Surrogate-model predictions

{"formula": "Sr₃Ti₂O₇(001) [I4/mmm] with a Ti₈C₅(011̄2) [R3̄m] overlayer", "xc": "ML-predicted r2SCAN+rVV10", "remark": "this method failed a lab check: work of separation", "separation work [J/m^2]": 1.26}
{"formula": "film of La(001) on MoO₂(1̄01)", "xc": "ML-predicted r2SCAN+rVV10", "remark": "this method has passed no lab check, and failed one on pairs that react", "ideal work of separation (W_sep) [J/m^2]": 2.93}
{"formula": "YSb(100) [Fm3̄m] with a Ta₃Al₂C(100) [P4₁32] overlayer", "xc": "ML-predicted r2SCAN+rVV10", "separation work [J/m^2]": 2.13}
{"formula": "film of Al(111) on W-ended WC(0001)", "xc": "ML-predicted r2SCAN+rVV10", "remark": "this method has passed no lab check, and failed one on pairs that react", "ideal work of separation (W_sep) [J/m^2]": 4.39}
{"formula": "Pnma NiGe(001) on Pnma BaCu2Se2(100)", "xc": "ML-predicted r2SCAN+rVV10", "remark": "this method failed a lab check: work of separation", "separation work [J/m^2]": 1.73}
{"formula": "BaMg₂Bi₂(0001) [P3̄m1] with an Y₅Ge₃(0001) [P6₃/mcm] overlayer", "xc": "ML-predicted r2SCAN+rVV10", "remark": "this method failed a lab check: work of separation", "separation work [J/m^2]": 2.1}
{"formula": "Pbcn Mo2C(101) on R-3m MoB2(10-11)", "xc": "ML-predicted r2SCAN+rVV10", "separation work [J/m^2]": 5.25}
{"formula": "I4/mmm Pa(101) on R-3m SrCN2(01-12)", "xc": "ML-predicted r2SCAN+rVV10", "remark": "this method failed a lab check: work of separation", "separation work [J/m^2]": 1.17}
{"formula": "film of Cu₃Au(111) on KBr(110)", "xc": "ML-predicted r2SCAN+rVV10", "remark": "this method failed a lab check: a work of adhesion's change between two substrates", "ideal work of separation (W_sep) [J/m^2]": 0.49}
{"formula": "MgSiN₂(010) [Pna2₁] with a Sr₃GeO(010) [Pnma] overlayer", "xc": "ML-predicted r2SCAN+rVV10", "separation work [J/m^2]": 1.64}
{"formula": "Sc(0001) on NiSi(210) (MnP structure)", "xc": "ML-predicted r2SCAN+rVV10", "remark": "this method has passed no lab check, and failed one on pairs that react", "ideal work of separation (W_sep) [J/m^2]": 3.79}
{"formula": "C2/c GdNbO4(010) on F-43m TiPtSn(110)", "xc": "ML-predicted r2SCAN+rVV10", "separation work [J/m^2]": 1.23}
{"formula": "Tc(0001) [P6₃/mmc] with a Ti₅Si₃(0001) [P6₃/mcm] overlayer", "xc": "ML-predicted r2SCAN+rVV10", "separation work [J/m^2]": 4.95}
{"formula": "Co₂AlSi₂(0001) [P3̄m1] with a CrSb(101̄0) [P6₃/mmc] overlayer", "xc": "ML-predicted r2SCAN+rVV10", "separation work [J/m^2]": 2.03}
{"formula": "Sr₃Sn₂O₇(100) [Cmcm] with a LuMg(100) [Pm3̄m] overlayer", "xc": "ML-predicted r2SCAN+rVV10", "remark": "this method failed a lab check: work of separation", "separation work [J/m^2]": 1.71}
{"formula": "GdNbO₄(110) [C2/c] with a NdZn(100) [Pm3̄m] overlayer", "xc": "ML-predicted r2SCAN+rVV10", "remark": "this method failed a lab check: work of separation", "separation work [J/m^2]": 1.69}